Estimates from a network trained on simulations for known or invented materials (not simulated directly).

[an ML model of a dielectric-dependent hybrid with spin–orbit coupling] CaHfxTi1−xO3 (x = 0.5)/BiScO3 heterojunction, coherently strained to (001)-oriented BiSc0.75In0.25O3 (remark: this method failed a lab check): Ev(CaHf0.5Ti0.5O3) - Ev(BiScO3) = -0.99 eV
[ML-r²SCAN] TiSnO4 [P2_12_12]: modulus of rigidity (G) = 95 GPa
[ML-r²SCAN] largely disordered MgNi on amorphous ZrO2, with 4.5 interfacial O atoms per nm² (remark: a learned potential made the glass): rigid work of separation = 4.03 J m-2
[ML-r2SCAN+rVV10 with HSE06 band edges] Cu(111) coating on SnO2(100) (rutile structure): Schottky barrier to the conduction band = -0.34 eV